This document contains no calculations or measurements, only machine-learned estimates of what each named method would give. Some random noise has been added.

The entry for rutile TiO2 containing W at an interstitial site and La substituting for Ti as nearest neighbours records the estimated HSE06 association energy (energy released on pairing, with all species neutral) as 3.5 eV.
Estimated HSE06 puts the complex binding energy (sum of the two neutral formation energies minus that of the neutral pair) for CeO2 containing a single P atom replacing O and substitutional Cu on the Ce site as nearest neighbours at about 4.9 eV.
This section concerns crystalline InGaZnO4, with Ga and Zn ordered in rows with an interstitial Cr atom sitting right next to interstitial Fe, whose binding energy (drop in energy from two distant neutral defects to one neutral pair) in estimated HSE06 is 1.52 eV.
With estimated HSE06, the defect-pair binding energy (all species neutral, positive for attraction) for Sb on the O sublattice immediately neighbouring an interstitial Na atom in rutile TiO2 is 0.6 eV.
The estimated HSE06 binding energy (neutral pair relative to its separate neutral parts, positive if bound) for the nearest-neighbour configuration of a single Zn vacancy and O occupying one Se site in zinc-blende ZnSe is about 0.88 eV.
We report the estimated HSE06 binding energy (neutral pair relative to its separate neutral parts, positive if bound) for the Ti-on-Si substitution and the Si monovacancy side by side in orthorhombic Si2N2O as 3.1 eV.
In the case of Sn occupying one Mo site and As on the S sublattice on neighbouring sites in bulk 2H-MoS2, the pair binding energy (energy of the isolated neutral defects minus that of the neutral pair) from estimated HSE06 is 0.0 eV.
In the case of P occupying one Y site with an interstitial Au atom as its nearest neighbour in Y2O3, the neutral binding energy (referenced to the two isolated neutral defects, positive if pairing is favoured) from estimated HSE06 is 5.3 eV.
The estimated HSE06 result for the defect-defect binding energy of a defect pair in AlAs (F-43m) with substitutional Te on the As site next to S on the As sublattice (remark: all defects neutral) is about 0.24 eV.
Question: For the Ge-on-C substitution adjacent to W substituting for C in C (Fd-3m), what is the pair dissociation energy (energy needed to split the neutral pair into isolated neutral defects) in estimated HSE06? Answer: about -0.3 eV.
